Machine-learning estimates, not calculations

hafnium oxide HfO<sub>2</sub> in Pca2<sub>1</sub>, complex formed by a Fe dopant on a Hf site and a Nb dopant on a Hf site | surrogate HSE06 hybrid DFT | complex binding energy for (Fe<sub>Hf</sub>–Nb<sub>Hf</sub>)<sup>-2</sup> formed from Fe<sub>Hf</sub><sup>-2</sup> + Nb<sub>Hf</sub><sup>0</sup> (positive if bound) 0.16 eV